Estimates, from a fitted model

# ML-estimated band gap [eV]; ML-estimated Debye temperature θ_D [K]; ML-estimated volume per atom [Å³]
ZrFe₂Te₄, 0.10 190 24.5
Al₄Si₀.₈Ir₀.₂O₄, 3.70 620 13.13
Fe₁.₉₈Cu₀.₀₂O₃ [R3̄c, No. 167], 2.18 580 10.06
Ca2Cs3TaO6, 4.46 260 19.18
Nb0.06Ta0.94HCl6, 3.40 140 25.3
Sr4Ti2GeN6, 2.07 390 16.18
AgS₃Br, 2.18 160 24.1
CdClF, 5.61 240 17.98
Tb4Ti(SO)4, 0.97 340 17.37
Sn₃Sb₆Te₁₆Pb₄, 0.35 160 32.3
K3Ta2AsAl0.05S10.95, 2.18 200 24.8
Hg0.3Ga0.7P0.81S0.19, 1.70 310 21.2
Ca₃B₂O₅Cl₂ [I4/mmm, No. 139], 6.37 420 14.93
BaIn2Te4 [Pnma], 1.47 150 37.0
Sn₄TeBr₆, 2.28 140 31.5
Cd2ScSbO6, 3.27 450 12.20
AgBi(Se2O5)2, 2.97 240 15.24
CuAl₀.₈₅Ga₀.₁₅O₂, 3.28 590 10.35
Tb₀.₅Tm₀.₅VO₄, 3.54 420 13.29
Gd5O4(SeO3)2Cl3 [C2/m], 4.73 300 16.53
SrMgSiS₄, 4.10 330 22.9
InP₂SbSe₆, 1.58 180 25.9
EuHfS3 [Pnma], 1.22 280 22.4
K₁.₁Rb₀.₁₅Bi₇.₂₅Pb₃.₅Se₁₅, 0.48 170 28.9
Al₁.₁₅Fe₀.₈₅O₃ [R3̄c, No. 167], 2.51 730 9.49
CdMn2(AsS4)2, 1.96 240 22.5
CaSi2H2Se6, 3.03 200 23.4
ZnSbO₂Cl, 3.58 240 17.88
Co0.03Fe0.97Sn3P3 [P21], 0.45 340 20.0
Y4Ga4SnSe13, 1.83 230 25.6
Mn₃P₂Se₈, 2.07 200 23.8
SbBr₀.₂₇Cl₀.₇₃O [P4/nmm, No. 129], 3.08 200 21.1